Calculated results with some random noise added

β-Ga2O3, Li substituting for Ga next to an extra, interstitial H atom; approximate HSE06 (remark: the host may rearrange around Li_Ga–H_i(+2)); +2/+1 charge-state transition energy above the VBM 0.55 eV